We used a machine-learned model to estimate what the named method would give for every value below; these are not calculations or measurements. Some random noise has been added.

Based on ML-estimated r2SCAN, the dopant segregation energy (positive if the dopant prefers the semiconductor interior to every interface site) for substitutional Sn located at the Si(001)/amorphous Zr0.7La0.3O1.85 boundary (remark: an idealized interface; a learned potential made the glass) is estimated at -0.14 eV.
The table lists the ML-estimated r2SCAN segregation energy (final minus initial energy as the dopant leaves the semiconductor interior for the best interface site) for N on a host lattice site at the interface of Y3Au2 (relaxed from COD 2018283) on Si(001) (remark: an idealized interface) as -3.5 eV.
Question: For the B_Si substitutional defect located at the Si(111)/Pt2Ga3 boundary (remark: an idealized interface), what is the segregation energy per dopant atom in ML-estimated r2SCAN? Answer: about -0.6 eV.
Going by ML-estimated r2SCAN, the segregation energy (negative when the best interface site is more stable than a site inside the semiconductor) for a single As atom replacing Si at the SiGe(110) face beneath a layer of Sc (remark: an idealized interface) should be -1.6 eV.
Estimated segregation energy per dopant atom for an interstitial Zr atom at the interface of Ge(110) with an overlayer of Ni3Ge (remark: an idealized interface) (ML-estimated r2SCAN): -3.0 eV.
For the best-site segregation energy (interface minus semiconductor interior) for an extra vanadium atom between lattice sites at the plane of contact between Hf and Si(110) (remark: an idealized interface), the ML-estimated r2SCAN value is -2.3 eV.
[ML-estimated r2SCAN] The best-site segregation energy (interface minus semiconductor interior) for interstitial Ta at the buried interface of Ni2Ga3-covered Si(110) (remark: an idealized interface) is -1.9 eV.
Entry for As on a host lattice site placed at the Pt2Si (ThH2 type)-on-Si(111) interface (remark: an idealized interface): ML-estimated r2SCAN minimum segregation energy (interface minus semiconductor interior, at the most favourable site) = about -0.4 eV.
The ML-estimated r2SCAN result for the minimum segregation energy (interface minus semiconductor interior, at the most favourable site) of the Pt_i defect in the interfacial region of Cd (hcp)/Si(001) (remark: an idealized interface) is -2.7 eV.
Checked the ML-estimated r2SCAN bulk-to-interface transfer energy (dopant energy at the best interface site minus that in the semiconductor) for a single Zr interstitial sitting between the Mg film and the Si(001) surface (remark: an idealized interface) and got -1.34 eV.
The bulk-to-interface transfer energy (dopant energy at the best interface site minus that in the semiconductor) obtained with ML-estimated r2SCAN for Sc at an interstitial site at the buried interface of amorphous Lu2O3-covered Ge(001) (remark: an idealized interface; a learned potential made the glass) is about -4.4 eV.
According to ML-estimated r2SCAN, the segregation energy per dopant atom for one Ta atom in an interstitial position sitting between the amorphous AlO1.29N0.14 film and the Si(001) surface (remark: an idealized interface; a learned potential made the glass) equals -0.3 eV.
Modelling the Ru_i defect at the interface of SiGe(001) with an overlayer of V (remark: an idealized interface) with ML-estimated r2SCAN, one finds that the segregation energy (dopant energy at the best interface site minus that inside the semiconductor) is -2.5 eV.
At the ML-estimated r2SCAN level, the segregation energy (best interface site versus semiconductor bulk, negative values favour pile-up) for one B atom in place of a host Si atom at the buried interface of Zr5Si3 (Mn5Si3 type)-covered Si(111) (remark: an idealized interface) is -0.7 eV.
With ML-estimated r2SCAN, the dopant segregation energy (positive if the dopant prefers the semiconductor interior to every interface site) for the Na interstitial at the CoSi2/Ge(111) interface (remark: an idealized interface) is -0.89 eV.
